BBaO4Y (space group P-6, no. 174)
functional: ML-r2SCAN
remark: without LO-TO splitting
highest Γ-point phonon frequency: 1271 cm^-1

BaHg2Se2Te (space group Cmc21, no. 36)
functional: ML-r²SCAN+rVV10
remark: without LO-TO splitting
highest Γ-point phonon frequency: 196 cm^-1

AgNbO3 (space group R-3c, no. 167)
functional: ML-r²SCANh
remark: without LO-TO splitting
highest Γ-point phonon frequency: 869 cm^-1

BrLaO (space group P4/nmm, no. 129)
functional: ML-r2SCAN
remark: without LO-TO splitting
highest Γ-point phonon frequency: 456 cm^-1

PaNb9GeO27 (space group Pmm2)
functional: ML-r²SCAN+rVV10
remark: without LO-TO splitting
highest Γ-point phonon frequency: 956 cm^-1

Ac4RhS6 (space group R-3c, no. 167)
functional: ML-r2SCAN
remark: without LO-TO splitting
highest Γ-point phonon frequency: 287 cm^-1

AsCl4Cs (space group P21, no. 4)
functional: ML-r²SCANh
remark: without LO-TO splitting
highest Γ-point phonon frequency: 362 cm^-1

RaAgAuS3 (space group P4/m)
functional: ML-r2SCAN
remark: without LO-TO splitting
highest Γ-point phonon frequency: 351 cm^-1

Ag4Ca2HgS6Se3Ti2 (space group P1, no. 1)
functional: ML-r2SCAN
remark: without LO-TO splitting
highest Γ-point phonon frequency: 405 cm^-1

AgAl11O20Rb2Zr (space group Cmcm, no. 63)
functional: ML-r2SCAN
remark: without LO-TO splitting
highest Γ-point phonon frequency: 999 cm^-1

CsH4LiMg (space group P-6, no. 174)
functional: ML-r2SCAN
remark: without LO-TO splitting
highest Γ-point phonon frequency: 1312 cm^-1

MgMnGeO4 (space group Imma)
functional: ML-r²SCAN+U
remark: without LO-TO splitting
highest Γ-point phonon frequency: 706 cm^-1